# Output of a DFT surrogate for real and hypothetical materials (not first-principles results)

With ML-r2SCAN meta-GGA, we obtain for Tl6Cd3Ge2C4 (P4/mmm) a 400–700 nm absorption cross section per volume of a sphere in water in the small-particle limit of 16.0 μm²/μm³. Calculations on Ba5La4Y5Sc2In2 (P3m1) with ML-r2SCAN meta-GGA yield a 400–700 nm absorption cross section per volume of a sphere in water in the small-particle limit of 22.5 μm²/μm³. Calculations on MgNiCuGa (F-43m) with ML-r2SCAN meta-GGA yield a 400–700 nm absorption cross section per volume of a sphere in water in the small-particle limit of 18.2 μm²/μm³. Calculations on Co4RhS8 (C2/m) with ML-r2SCAN meta-GGA yield a 400–700 nm absorption cross section per volume of a sphere in water in the small-particle limit of 14.2 μm²/μm³. Calculations on LaCo2Mg10 (Cmcm) with ML-r2SCAN meta-GGA yield a 400–700 nm absorption cross section per volume of a sphere in water in the small-particle limit of 15.6 μm²/μm³. Calculations on Ca3IrAl3Ge2 (P-62m) with ML-r2SCAN meta-GGA yield a 400–700 nm absorption cross section per volume of a sphere in water in the small-particle limit of 14.6 μm²/μm³. Calculations on Y2Pd4AlCr3 (P-4m2) with ML-r2SCAN meta-GGA yield a 400–700 nm absorption cross section per volume of a sphere in water in the small-particle limit of 19.9 μm²/μm³. With ML-r2SCAN meta-GGA, we obtain for Sc2OsAl (P4/mmm) a 400–700 nm absorption cross section per volume of a sphere in water in the small-particle limit of 11.8 μm²/μm³. Calculations on Ni4Zn5As4 (P-43m) with ML-r2SCAN meta-GGA yield a 400–700 nm absorption cross section per volume of a sphere in water in the small-particle limit of 13.1 μm²/μm³. With ML-r2SCAN meta-GGA, we obtain for strontium disilicide (P6_3/mmc) a 400–700 nm absorption cross section per volume of a sphere in water in the small-particle limit of 15.3 μm²/μm³. Calculations on Pt3In (P6_3/mmc) with ML-r2SCAN meta-GGA yield a 400–700 nm absorption cross section per volume of a sphere in water in the small-particle limit of 14.0 μm²/μm³. Calculations on LuSc2N (R-3m) with ML-r2SCAN meta-GGA yield a 400–700 nm absorption cross section per volume of a sphere in water in the small-particle limit of 23.7 μm²/μm³. With ML-r2SCAN meta-GGA, we obtain for Na2Sc6Al8PbAu8 (P-1) a 400–700 nm absorption cross section per volume of a sphere in water in the small-particle limit of 15.9 μm²/μm³. With ML-r2SCAN meta-GGA, we obtain for Ta10Nb5InGa2Ge6 (P-43m) a 400–700 nm absorption cross section per volume of a sphere in water in the small-particle limit of 10.7 μm²/μm³. Calculations on MgNi3P6Pd2W (R-3m) with ML-r2SCAN meta-GGA yield a 400–700 nm absorption cross section per volume of a sphere in water in the small-particle limit of 14.5 μm²/μm³. Calculations on Cd2Rh2Si (P4/mbm) with ML-r2SCAN meta-GGA yield a 400–700 nm absorption cross section per volume of a sphere in water in the small-particle limit of 17.2 μm²/μm³.